Formula	Space group	Functional	Lowest of the three principal unscreened plasma energies [eV]
HfMg3NbTa	P2/c, No. 13	ML-r2SCAN	2.6